Learned estimates of DFT results for materials that may not exist:

Tl (0001) contact to ML WSSe (S side down) / ML-r2SCAN+rVV10 with HSE06 band edges (remark: this method failed a lab check) / electron injection barrier: 0.21 eV